Compound	Symmetry	Functional	Surface energy [J/m2]
CoReTh(013) surface	Imma	ML-DFT (r2SCAN)	1.83
RuDySr<sub>2</sub>O<sub>6</sub>(10-2) surface	P2<sub>1</sub>/c	ML-r²SCAN+rVV10	1.52